Machine-learning estimates, not calculations

## cubic MgPd(100)/rhombohedral Ti8C5(01-12) stack
ML-estimated r2SCAN+rVV10 results
work of separation (WoS): 3.83 J m⁻²

## cubic CoSi(100)/NaTl-type LiGa(111) stack
ML-estimated r2SCAN+rVV10 results
work of separation (WoS): 1.73 J m⁻²